Output of a DFT surrogate for possibly hypothetical materials (not first-principles results)

| crystal | space group | method | ω_p [eV] |
|---|---|---|---|
| Al7Cu2Sr3 | R-3m | ML-DFT-r2SCAN | 4.67 |
| Ir4Mo | I4/m | ML-DFT-r2SCAN | 6.24 |
| AlGa2Ti | P4/mmm | ML-DFT-r2SCAN | 6.40 |
| SnSc3Au2 | Pmc21 | ML-DFT-r2SCAN | 2.17 |